Values estimated by a neural network (not simulated directly)

AgAlO2 in R3m, Ag and Al on each other's sites, charge: 0 by ML-r2SCAN => energy cost of swapping two nearby atoms 6.14 eV
IrTa3 in No. 223, Ir_Ta + Ta_Ir antisite pair, charge: 0 by ML-r2SCAN => energy cost of swapping two nearby atoms 1.96 eV
AlMnHf16 in No. 58, Hf_Mn + Mn_Hf antisite pair, charge: 0 by ML-r2SCAN => energy cost of swapping two nearby atoms 0.54 eV
Ir3ZrB4 in No. 176, B_Ir + Ir_B antisite pair, charge: 0 by ML-r2SCAN => energy cost of swapping two nearby atoms 2.30 eV
TaTiC in No. 166, Ta_Ti + Ti_Ta antisite pair, charge: 0 by ML-r2SCAN => energy cost of swapping two nearby atoms 0.24 eV
Mo2In2VTi2C in No. 63, Ti_In + In_Ti antisite pair, charge: 0 by ML-r2SCAN => energy cost of swapping two nearby atoms 1.40 eV
Pt3Sn in Pm-3m, Pt and Sn on each other's sites, charge: 0 by ML-r2SCAN => energy cost of swapping two nearby atoms 1.98 eV
Pt12Tm2P7 in No. 174, Pt_Tm + Tm_Pt antisite pair, charge: 0 by ML-r2SCAN => energy cost of swapping two nearby atoms 2.37 eV
PbPdEu in No. 62, Pb_Pd + Pd_Pb antisite pair, charge: 0 by ML-r2SCAN => energy cost of swapping two nearby atoms 1.12 eV
PtBaSb in No. 187, Pt_Sb + Sb_Pt antisite pair, charge: 0 by ML-r2SCAN+rVV10 => energy cost of swapping two nearby atoms 1.35 eV
SnScF7 in No. 74, F_Sc + Sc_F antisite pair, charge: 0 by ML-r2SCAN => energy cost of swapping two nearby atoms 7.10 eV
FTa2 in No. 70, Ta_F + F_Ta antisite pair, charge: 0 by ML-r2SCAN => energy cost of swapping two nearby atoms 2.83 eV
InPdSr in No. 62, In_Pd + Pd_In antisite pair, charge: 0 by ML-r2SCAN => energy cost of swapping two nearby atoms 1.03 eV
AlZnRhNi in No. 216, Ni_Rh + Rh_Ni antisite pair, charge: 0 by ML-r2SCAN => energy cost of swapping two nearby atoms -0.06 eV
Sr11Mg2Ge10 in C2/m, Mg and Sr on each other's sites, charge: 0 by ML-r2SCAN => energy cost of swapping two nearby atoms 1.12 eV
CaNa4Si2Se6 in No. 5, Ca_Na + Na_Ca antisite pair, charge: 0 by ML-r2SCAN => energy cost of swapping two nearby atoms 0.27 eV